Neither calculated nor measured, every value below is a machine-learned model's estimate of what the named method would find. Some random noise has been added.

If surrogate HSE06 is used for Ag on the Ge sublattice adjacent to one Sr atom in place of a host Ge atom in SiGe, ordered as zinc blende (the real alloy is random), the resulting pair binding strength (energy by which the neutral pair lies below its separate neutral constituents) is 0.8 eV.
For interstitial W adjacent to Ni on the Ge sublattice in SiGe (F-43m), the surrogate HSE06 binding energy (neutral pair relative to its separate neutral parts, positive if bound) is about 1.73 eV.
When the nearest-neighbour configuration of a single Ta atom replacing Ge and the Au_i defect in SiGe, ordered as zinc blende (the real alloy is random) is treated with surrogate HSE06, the neutral-pair binding energy (positive when the pair is more stable than its separate neutral parts) is 2.9 eV.
For the nearest-neighbour configuration of interstitial Li and the N-on-Ge substitution in germanium, we find the surrogate HSE06 pair binding energy (energy of the isolated neutral defects minus that of the neutral pair) to be 1.0 eV.
The surrogate HSE06 prediction for the defect-defect binding energy of Sc occupying one Ge site as a nearest neighbour of Sb substituting for Si in SiGe (F-43m) (remark: all defects neutral) is 1.9 eV.
With exchange and correlation described by surrogate HSE06, the binding energy (drop in energy from two distant neutral defects to one neutral pair) for the C_i defect paired with a single H atom replacing Ge at nearest-neighbour distance in SiGe, ordered as zinc blende (the real alloy is random) is about 3.79 eV.
Surrogate HSE06 binding energy (drop in energy from two distant neutral defects to one neutral pair) for a single vanadium atom replacing Ge and a single As atom replacing Ge in adjacent positions in the SiGe (F-43m) lattice: 1.0 eV.
Evaluating the trapping energy (energy released when the neutral cluster binds one more neutral interstitial) for a complex of one vacancy and two Se on adjoining lattice sites in Ge after capturing a single Ti interstitial with surrogate HSE06 gives about 1.8 eV.
The entry for the Zn_i defect with interstitial Ni as its nearest neighbour in SiGe, ordered as zinc blende (the real alloy is random) records the surrogate HSE06 binding energy (neutral pair relative to its separate neutral parts, positive if bound) as about 0.70 eV.
What does surrogate HSE06 give for the interstitial-to-cluster binding energy of a single Ta interstitial trapped by a vacancy whose nearest neighbours include two Bi in Ge (Fd-3m) (remark: all defects neutral)? 2.14 eV.
With surrogate HSE06, the pair dissociation energy (energy needed to split the neutral pair into isolated neutral defects) for the 1NN complex of the La_Si substitutional defect with Ca at a site normally held by Si in silicon is 2.41 eV.
Applied to silicon containing Br occupying one Si site and Cu occupying one Si site as nearest neighbours, surrogate HSE06 gives the neutral complex binding energy as 2.36 eV.
If you need the pair binding strength (energy by which the neutral pair lies below its separate neutral constituents) for the nearest-neighbour configuration of the Li-on-Ge substitution and one W atom in place of a host Si atom in SiGe, ordered as zinc blende (the real alloy is random), surrogate HSE06 gives 2.34 eV.
For one Fe atom in an interstitial position and Sn at a site normally held by Ge side by side in SiGe (F-43m), the surrogate HSE06 neutral-pair binding energy is 0.6 eV.
With exchange and correlation described by surrogate HSE06, the association energy (energy released on pairing, with all species neutral) for one Pt atom in place of a host Ge atom immediately neighbouring F substituting for Ge in SiGe, ordered as zinc blende (the real alloy is random) is 1.1 eV.
Modelling a defect pair in silicon with substitutional Ge on the Si site next to Br on the Si sublattice with surrogate HSE06, one finds that the binding energy (energy released when two neutral defects form a neutral pair) is 0.3 eV.
Based on surrogate HSE06, the interstitial trapping energy (energy before capture minus energy after, neutral charge states throughout) for a single SbV defect in silicon with an extra F atom between lattice sites attached is estimated at 2.5 eV.
